Task: estimate the ML-r²SCAN result for gittinsite (CaZrSi2O7).
Answer: estimated min. direct gap (incl. SOC) 5.5 eV

Task: estimate the ML-HSE result for hexagonal KTaW6S14 [P-6].
Answer: estimated min. direct gap (incl. SOC) 1.9 eV

Task: estimate the ML-HSE result for alpha-K2ZnBr4.
Answer: estimated min. direct gap (incl. SOC) 4.9 eV

Task: estimate the ML-r²SCAN result for InRhSe3 [C2/m].
Answer: estimated min. direct gap (incl. SOC) 0.7 eV

Q: What does ML-r²SCAN give for orthorhombic RbAu [Fddd]?
A: The estimated min. direct gap (incl. SOC) is 1.2 eV.

Task: estimate the ML-HSE result for orthorhombic HfSnS3 [Pnma].
Answer: estimated min. direct gap (incl. SOC) 1.7 eV

Task: estimate the ML-r2SCAN+rVV10 result for orthorhombic Ba2YGaTe5 [Cmc2_1].
Answer: estimated min. direct gap (incl. SOC) 0.5 eV

Task: estimate the ML-GW (G₀W₀@r2SCAN) result for rhombohedral CaPbF6 [R-3].
Answer: estimated min. direct gap (incl. SOC) 7.7 eV

Q: What does ML-r2SCAN+rVV10 give for monoclinic KTlZnTe2 [C2/m]?
A: The estimated min. direct gap (incl. SOC) is 1.5 eV.

Task: estimate the ML-r2SCAN+rVV10 result for orthorhombic KSnPS4 [Pmma].
Answer: estimated min. direct gap (incl. SOC) 1.8 eV

Task: estimate the ML-HSE result for Cs2Li2CeS4 [C2/m].
Answer: estimated min. direct gap (incl. SOC) 2.3 eV

Task: estimate the ML-HSE result for triclinic AuNpCl6 [P-1].
Answer: estimated min. direct gap (incl. SOC) 2.0 eV

Q: What does ML-r2SCAN+rVV10 give for orthorhombic CsTlPdCl4 [Pmmm]?
A: The estimated min. direct gap (incl. SOC) is 1.6 eV.

Q: What does ML-HSE give for triclinic Cs6Cd3PbI10Cl4 [P1]?
A: The estimated min. direct gap (incl. SOC) is 3.4 eV.

Task: estimate the ML-r2SCAN+rVV10 result for monoclinic Co4H27C33N2Cl3 [P2_1].
Answer: estimated min. direct gap (incl. SOC) 1.3 eV

Task: estimate the ML-GW (G₀W₀@r2SCAN) result for orthorhombic Mn4ZnIn2Ga2O12 [Pna2_1].
Answer: estimated min. direct gap (incl. SOC) 2.3 eV

Task: estimate the ML-r²SCAN result for orthorhombic Al2Mo3O12.
Answer: estimated min. direct gap (incl. SOC) 4.3 eV

Q: What does ML-r2SCAN+rVV10 give for triclinic Cu2CdP8 [P-1]?
A: The estimated min. direct gap (incl. SOC) is 0.9 eV.

Q: What does ML-HSE give for orthorhombic Ca2Sc2O5 [Pbam]?
A: The estimated min. direct gap (incl. SOC) is 5.1 eV.

Q: What does ML-HSE give for Cs3Bi2I6Cl3 [P-3m1]?
A: The estimated min. direct gap (incl. SOC) is 1.8 eV.

Task: estimate the ML-r2SCAN+rVV10 result for cubic Al4Sb3As [P-43m].
Answer: estimated min. direct gap (incl. SOC) 1.0 eV

Task: estimate the ML-r2SCAN+rVV10 result for Th2NpIn3Pb2Cl19 [I41/acd].
Answer: estimated min. direct gap (incl. SOC) 1.2 eV

Q: What does ML-r²SCAN give for tetragonal ThLiPO [P4/nmm]?
A: The estimated min. direct gap (incl. SOC) is 0.8 eV.

Q: What does ML-r²SCAN give for InAlI3 [P21/c]?
A: The estimated min. direct gap (incl. SOC) is 2.7 eV.